Estimates, from a fitted model

For each compound: ML-estimated atomic volume [Å³/atom]; ML-estimated Debye characteristic temperature [kelvin]; ML-estimated melting point [kelvins]; ML-estimated formation enthalpy [eV/atom]
Rb3SbP3Se9 | 30.7 148 751 -0.63
RhHC4O4 | 15.75 232 591 -0.59
Cu2MgFeC4O12 | 10.49 486 1065 -1.59
TiNa2S3 | 20.7 301 1048 -1.47
FeNa2RbO3 | 15.51 340 1180 -1.73
Mg3Mn | 19.62 393 1023 0.04
Ga3Ba3As2P3 | 27.0 256 1443 -0.92
Fe2CaAgP3O12 | 12.01 518 1307 -2.33